# Approximate values from a learned model for real and hypothetical materials

According to ML-r2SCAN on a learned potential's paths, migration of the Fe interstitial in FeSiTa (No. 189) (path: the easiest) has an activation energy for migration of 0.90 eV.
According to ML-HSE06 on a learned potential's paths, migration of the Sr vacancy in N6Sn2Sr5 (No. 55) (ion charge: 2, path: the easiest) has an activation energy for migration of 0.84 eV.
According to ML-r2SCAN on a learned potential's paths, migration of the O vacancy in BeO3Ti (No. 167) (ion charge: -2, path: the easiest) has an activation energy for migration of 1.11 eV.
According to ML-r2SCAN on a learned potential's paths, migration of the O vacancy in CsO4Tc (No. 62) (ion charge: -2, path: the easiest) has an activation energy for migration of 0.48 eV.
According to ML-r2SCAN on a learned potential's paths, migration of the Rh interstitial in PRhY (No. 62) (path: the easiest) has an activation energy for migration of 0.80 eV.
According to ML-HSE06 on a learned potential's paths, Mn migration by the vacancy mechanism in Mn2Fe2O7 (C2/m) (charge: 2, path: the easiest) has an activation energy for migration of 1.74 eV.
At the ML-r2SCAN on a learned potential's paths level, Pr migration by the vacancy mechanism in Pr3Si2O7Cl3 (P21) (charge: 3, path: the easiest) shows an activation energy for migration of 2.83 eV.
According to ML-r2SCAN on a learned potential's paths, migration of the Ba vacancy in Ba3O9TiZr2 (No. 164) (ion charge: 2, path: the easiest) has an activation energy for migration of 4.41 eV.